Machine-learning estimates, not calculations

Compound & Space group & Case & Theory & Migration barrier [eV] \\
\hline
rock salt ZrN & - & diffusion of N-site Sr via N vacancies & ML-estimated r²SCAN & 3.52 \\
aluminum nitride AlN & - & interstitial I diffusion, charge state +1 & surrogate r²SCAN & 1.59 \\
aluminum arsenide AlAs & - & interstitial Zr diffusion, charge state +2 & ML-estimated r²SCAN & 1.75 \\
diamond-cubic C & - & interstitial Ni diffusion, charge state +1 & surrogate r²SCAN & 0.87 \\
Pt & - & diffusion of Pt-site Zn via Pt vacancies & surrogate r²SCAN & 1.25 \\
BeO & P63mc & Re migration by the vacancy mechanism, wurtzite, on Be's site, paired with a vacancy of Be, charge -1 & ML-predicted r²SCAN & 3.02 \\
HfO2 & Pca21 & Fe migration by the vacancy mechanism, polar orthorhombic, on Hf's site, paired with a vacancy of Hf, charge -4 & surrogate r²SCAN & 2.52 \\
gallium antimonide GaSb & - & diffusion of Ga-site Nb via Ga vacancies, charge state 0 & surrogate HSE & 1.97 \\
magnesium oxide MgO & - & interstitial N diffusion, charge state +3 & estimated r²SCAN & 1.25 \\
β-Ga$_2$O$_3$ & - & diffusion of Ga-site Mn via Ga vacancies, charge state -1 & surrogate r²SCAN & 2.51 \\
zinc blende ZnS & - & diffusion of S-site As via S vacancies, charge state -1 & estimated r²SCAN & 2.69 \\
zinc oxide ZnO & - & interstitial P diffusion, charge state -1 & surrogate HSE & 1.19 \\
zircon-type ZrSiO$_4$ & - & interstitial Ge diffusion, charge state +2 & ML-estimated HSE & 0.6 \\
corundum Al$_2$O$_3$ & - & interstitial Pd diffusion, charge state +1 & surrogate r²SCAN & 1.9 \\
3C-SiC & - & diffusion of C-site Ba via C vacancies, charge state +2 & estimated HSE & 5.78 \\
monoclinic ZrO$_2$ & - & interstitial Pt diffusion, charge state +4 & surrogate r²SCAN & 3.5 \\